Estimates, from a fitted model

Table. ML-estimated ΔH_f [eV atom⁻¹].
W(TeO3)2 = -1.49
YRh3 = -0.52
EuBr2 = -2.38
Cs6I4O2 = -1.61
nickel pernitride (NiN2) = 0.24
orthorhombic I2O7 (#61) = -0.16
CaNiF4 = -3.20
Nb5O4 = -1.97
EuCo6 = -0.03
thulium(III) hydride (TmH3) = -0.63
Rb5Pt2Cl13 = -1.49
MgScBr5 = -1.86
TaTi3 = -0.03
Nd(FeO2)3 = -2.25
Ca4W3N6O28 = -1.45
orthorhombic NaBrI4 (#63) = -0.59
SrY3Ag4As5 = -0.91
SbO = -1.20
Sn0.4978Ge0.4978S = -0.46
SrSnF6 = -3.28
PrVSe4 = -1.25
Nd2Ni2O5 = -2.61
Mg3O = -1.26
CeGdO3 = -3.81
Sm2Hf2S7 = -2.08
Ba3Y4Mo2O13 = -3.22
Cr0.93Ga1.07O3 = -2.31
Li2MgC2O6 = -2.18
MgMo3Se7 = -0.79
As0.2Bi0.8SI = -0.36
CoN0.146As2.774 = -0.22
Cr3Fe = 0.07